Surrogate-model predictions

Crystal	Space group	Case	Method	Remark	Result
bixbyite In2O3	-	Cl_O substitution paired with zinc at an indium site	ML-estimated HSE06	shallow levels aren't counted	thermodynamic charge transition level (+2/+1) from the valence band 0.16 eV
bulk 2H-WS2	-	Nb_W-Be_i pair	ML-estimated HSE06	-	binding energy (positive if they attract) (Fermi level at the valence band's top) 1.1 eV
ZnTe	F-43m	yttrium on the zinc site next to a zirconium atom occupying a zinc site	ML-estimated HSE06	shallow levels aren't counted	energy of the +3/+1 transition above the valence band top 0.97 eV
monoclinic HfO2	P21/c	first-neighbour pair formed by an extra Ni atom between lattice sites and S at a site normally held by O	estimated HSE06	shallow levels aren't counted	+2/+1 thermodynamic level (from VBM) 2.42 eV
BeO	P63mc	Cr migration by the interstitial mechanism, wurtzite, charge +1	estimated r2SCAN	-	diffusion barrier 1.33 eV
HfZrO4	Pc	nearest-neighbor pair of a La atom occupying a Zr site and a Br_O substitution, an ordered alloy	ML-HSE06	shallow levels aren't counted	E_C − ε(+2/0) 4.59 eV
wurtzite GaN	-	Sn_Ga-N_i pair	estimated HSE06	shallow levels aren't counted	+2/+1 charge-state transition energy above the VBM 1.15 eV
zinc-blende InP	-	0 state of He_i	estimated HSE06	-	energy barrier for diffusion (excluding formation) 0.77 eV
beta-Si3N4	P63/m	nearest-neighbour pair of one Ge atom in place of a host Si atom and Ca substituting for Si	estimated HSE06	-	binding energy (attraction positive) for Ca_Si(0) + Ge_Si(0) → Ca_Si–Ge_Si(0) 0.23 eV
ZnSe	F-43m	mobile interstitial Ge in charge state +2, zinc-blende	ML-predicted r2SCAN	-	hopping barrier for long-range diffusion 0.83 eV
β-Ga2O3	C2/m	Se_O substitution paired with a Li_i interstitial	surrogate HSE06	shallow levels aren't counted	(+3/+1) level measured from the valence band maximum 1.16 eV
zinc-blende ZnS	-	vacancy on the Zn site paired with a C atom at an interstitial site	ML-estimated HSE06	shallow levels aren't counted	transition level above valence band (+2/0) 0.38 eV
ZrSiO4	I41/amd	complex of Ca at a Zr site and Zn at a Zr site	ML-predicted HSE06	shallow levels aren't counted	-1/-2 level relative to the VBM 1.25 eV
α-quartz SiO2	-	nearest-neighbour configuration of an empty O lattice site and the Ca-on-Si substitution	surrogate HSE06	-	association energy for Ca_Si(0) + v_O(+2) → Ca_Si–v_O(+2) 3.63 eV
Cu2O	Pn-3m	Mn substituting for Cu next to a Zn atom occupying a Cu site	surrogate HSE06	shallow levels aren't counted	transition level above valence band (+2/+1) 0.88 eV
diamond-cubic Ge	-	one Ga atom in place of a host Ge atom adjacent to one Zn atom in place of a host Ge atom	ML-HSE06	-	binding energy with the Fermi level at the valence band's top -0.11 eV
monoclinic ZrO2	-	Li_Zr-Sn_Zr pair	ML-predicted HSE06	-	charge-neutral pair binding energy 0.33 eV
wurtzite ZnO	-	O_Zn-Sb_Zn complex	ML-predicted HSE06	-	binding energy (positive if they attract) (O_Zn(0) + Sb_Zn(+3) → O_Zn–Sb_Zn(+3)) 1.06 eV
h-BN	-	Si_B-Cr_i pair	ML-predicted HSE06	shallow levels aren't counted	transition level above valence band (+1/0) 3.54 eV
hexagonal La2O3	-	complex of Mn in place of one La atom and S at an O site	ML-HSE06	-	binding energy (attraction positive) for Mn_La(+1) + S_O(+6) → Mn_La–S_O(+7) 0.55 eV
bulk 2H-MoS2	-	interstitial C paired with a single Li interstitial at nearest-neighbour distance	ML-HSE06	shallow levels aren't counted	transition level above valence band (+2/+1) 0.24 eV
4H-SiC	-	Si on C's site next to Zr on C's site	ML-HSE06	shallow levels aren't counted	+3/+2 ionization level above the VBM 0.2 eV
cubic CaF2	-	C_Ca-C_F pair	estimated HSE06	shallow levels aren't counted	ε(-2/-4) − E_V 7.93 eV
InGaZnO4	P2/m	Cd_Zn substitutional defect adjacent to Zn on the Ga sublattice, an ordered alloy	ML-HSE06	shallow levels aren't counted	transition level above valence band (+1/0) 0.22 eV